{"formula": "C26H20Si2O6", "sg": "P-1", "xc": "ML-r2SCAN+rVV10", "predicted bandgap energy [eV]": 2.9}
{"formula": "FrOCN", "sg": "Cm", "xc": "ML-DFT-HSE06", "predicted bandgap energy [eV]": 5.6}
{"formula": "MnAs2O6", "sg": "C2/m", "case": "(20-1) surface, from the bulk band edges", "xc": "ML-r2SCAN+U", "ionization energy [eV]": 7.6}
{"formula": "alpha-PbO2-type MgF2(110)", "xc": "ML-r2SCAN+rVV10", "ionization energy [eV]": 9.0}
{"formula": "Li2Rh(112)", "sg": "I4/mcm", "xc": "ML-DFT-r2SCAN", "surface energy [J m-2]": 0.9}
{"formula": "Al", "case": "Cu at infinite dilution", "xc": "ML-DFT-r2SCAN", "solution energy E_sol (elemental solute reference) [eV]": -0.1}
{"formula": "Cs5Na3Co3WBr2Cl16", "sg": "P-1", "xc": "ML-r2SCAN+U+rVV10", "CBM effective mass [m_e]": 25}
{"formula": "La2Pt8P(0001)", "sg": "P-6m2", "xc": "an ML model of the study of adsorption in HSE06 (starting from r2SCAN's structures)", "DFT-HSE06 adsorption energy of atomic hydrogen [eV]": -0.9}
{"formula": "crystalline Ga on amorphous Al2O3", "xc": "ML-DFT-r2SCAN", "remark": "a learned potential made the glass; this method failed a lab check", "eWF [eV]": 4.0}
{"formula": "La3GdSc4O12", "sg": "P-1", "xc": "ML-DFT-r2SCAN", "average linear thermal expansivity at T = 300 K [ppm/°C]": 8}
{"formula": "amorphous B77Ba23 at 2.172 g/cm³", "xc": "ML-r2SCAN+rVV10", "remark": "a learned potential made the glass", "Young's modulus [GPa]": 73}
{"formula": "LaYO3/YScO3, (001) orientation, at the in-plane lattice constant of PrScO3", "xc": "an ML model of a dielectric-dependent hybrid + SOC", "remark": "this method failed a lab check", "valence-band offset (first layer minus the second layer) [eV]": -0.1}
{"formula": "CaZr0.5Ge0.5O3/AgNbO3, (001) orientation, at the in-plane lattice constant of Ca0.5Pb0.5HfO3", "xc": "an ML model of a dielectric-dependent hybrid + SOC", "remark": "this method failed a lab check", "valence-band offset (first layer minus the second layer) [eV]": -1.2}
{"formula": "1L SnSe2 contacted by PdBi2", "xc": "ML-r2SCAN+rVV10", "rigid work of separation [J m-2]": 0.5}
{"formula": "film of TaN (10-10) (P-62m) on tetragonal CuGaS2 (110)", "xc": "ML-r2SCAN+rVV10", "remark": "this method failed a lab check", "ideal work of separation [J m-2]": 2.3}
{"formula": "Ba8Ti4O15(O2)", "sg": "P1", "xc": "ML-DFT-r2SCAN", "CBM effective mass [m_e]": 8}
{"formula": "Ba3TiTe5(101)", "sg": "I4/mcm", "case": "from the bulk band edges", "xc": "ML-r2SCAN+rVV10", "ionization energy [eV]": 4.6}
{"formula": "film of face-centered cubic Pt (100) on CrVO4-type InVO4 (011)", "xc": "ML-r2SCAN+rVV10", "remark": "this method failed a lab check", "ideal work of separation [J m-2]": 1.3}
{"formula": "non-crystalline Se-Ag-Fe (32 at.% Ag and 20 at.% Fe, balance Se)", "xc": "ML-r2SCAN+rVV10", "remark": "a learned potential made the glass", "density [g/cm³]": 6.8}
{"formula": "C3H6N4O3", "sg": "C2/c", "xc": "ML-r2SCAN+rVV10", "hole effective mass mh* [m_e]": 7}
{"formula": "Cs2TiMo3O12", "sg": "P321", "case": "interchange of one Ti atom and one Mo atom, charge: 0", "xc": "ML-DFT-r2SCAN", "energy cost of swapping two nearby atoms [eV]": 1.7}
{"formula": "Hf3V6Ni2SnO24(112)", "sg": "I41cd", "case": "from the bulk band edges", "xc": "ML-r2SCAN+U", "ionization energy [eV]": 6.5}
{"formula": "K2Mg3SiP4", "sg": "Ibam", "case": "(130) surface", "xc": "ML-DFT-r2SCAN", "surface energy [J m-2]": 0.5}
{"formula": "Fe8CoP", "sg": "C2", "case": "neutral Co-site vacancy (VCo), Co-rich", "xc": "ML-DFT-r2SCAN", "defect formation energy [eV]": 1.7}